tetragonal MoIn2O6 (P42/mnm)
functional: ML-r²SCAN
energy of formation: -1.90 eV per atom